IrSi on AlGaN2(10-10) by ML-r2SCAN → interface energy 1.72 J/m²
Rh2Ge on BAs(001) by ML-r2SCAN → interface energy 0.77 J/m²
calcium iodide (0001) deposited on polar orthorhombic zirconia(100) by ML-r²SCAN+rVV10 (remark: this method failed a lab check) → work of separation 0.26 J/m²
ScErSeS₂ (Pnma, no. 62) by ML-r²SCAN+rVV10 → energy of formation -2.23 eV per atom
Ni₉CoTh₂ (Immm, no. 71) by ML-r2SCAN → shear modulus 68 GPa
MgTiO3 (R-3), interstitial H by ML-HSE06 (remark: further charges may be stable) → transition level above valence band (+1/0) 4.23 eV
Pt₂ZrCaAs₂ (P6₃/mmc, no. 194), (0001) slab by an ML model of the study of adsorption in HSE06+D4 (starting from r²SCAN's structures) → adsorption energy of S by HSE06+D4 -1.63 eV
In₃Tl₃Sb₂O₆ (P6₃/mmc, no. 194) by ML-r2SCAN → energy of formation -1.15 eV per atom